These calculated values have been blurred a little, so none is exact

Formula, System, Method, Remark, (+/0) donor level above the valence band [eV]
rhombohedral LAO, hydrogen–vacancy complex (H_i–V_La), approximate HSE06, the host may rearrange around v_La–H_i(+1); the host may rearrange around v_La–H_i(0), 0.27